Approximate values from a learned model.

compound, functional, remark, formation energy [eV/atom]
amorphous Si0.68Ta0.24Ti0.08O2.12, ML-r2SCAN+rVV10, a learned potential made the glass, -3.00
amorphous Ti57Pb43 oxide, ML-r2SCAN+rVV10, a learned potential made the glass, -2.64
amorphous Fe64B31P5, ML-r2SCAN meta-GGA, a learned potential made the glass, -0.05
amorphous Si0.54B0.22Zn0.14Zr0.1O1.75, ML-r2SCAN+rVV10, a learned potential made the glass, -2.79
"amorphous zirconium lanthanum barium oxynitride (La/(Zr+La+Ba) = 0.29, Ba/(Zr+La+Ba) = 0.15, N/(N+O) = 0.19)", ML-r2SCAN+rVV10, a learned potential made the glass, -3.21
amorphous Ni0.56Co0.28Hf0.16, ML-r2SCAN meta-GGA, a learned potential made the glass, -0.12
amorphous Si76Al18Mo6 oxide, ML-r2SCAN+rVV10, a learned potential made the glass, -2.95
amorphous Si0.59Ba0.41O1.59, ML-r2SCAN+rVV10, a learned potential made the glass, -3.16